These calculated values have been blurred a little, so none is exact

- beta-Ga2O3 (C2/m), N on O's site next to S on O's site: approximate HSE06 (remark: N_O–S_O(+5) may not be converged; the host may rearrange around N_O–S_O(+5)) Ec − ε(5+/3+) 3.32 eV